Neural-network predictions for real and hypothetical materials (not first-principles results).

compound; symmetry; case; method; remark; result
GeTiO4; I41/a; Al replacing Ti; ML-r2SCAN with HSE06 band edges; further charges may be stable; transition level below conduction band (0/-1) 3.61 eV
KN3(100) (I4/mcm) grown on Ba3SnO(110) (Pm-3m); -; -; ML-r2SCAN+rVV10; -; shortest distance across 2.76 Å
Al6Pt4Mn3Er2; R-3m; -; ML-r2SCAN; -; density 9.6 g/cm³
Ag8V4LaBa7; C2/c; -; ML-r2SCAN; -; hydrostatic bulk modulus 28 GPa
Au6MnLa2; Fm-3m; -; ML-r2SCAN; -; Poisson ratio 0.417
IrTi5C6; C2/m; -; ML-r2SCAN; -; hydrostatic bulk modulus 281 GPa
La2Ac2Y2O; I4/mmm; -; ML-r2SCAN; -; universal anisotropy index 0.94
Ba8Sr2Zn2SnPt33; P4mm; -; ML-r2SCAN; -; absorption of a small sphere in water (400 to 700 nm) 16.5 μm²/μm³
InAl2Zr3; P4132; -; ML-r2SCAN; -; density 6.04 g/cm³
Ag3SCl; C2/m; -; ML-r2SCAN shifted to the HSE06 gap; -; refractive index at long wavelengths 2.59
Ca5CoSiWO10; C2/m; -; ML-r2SCAN+U; -; largest spin moment within a sphere 2.47 μB
CaYB2O6; R-3; -; ML-r2SCAN; -; interband ε2 (1 eV) 2.47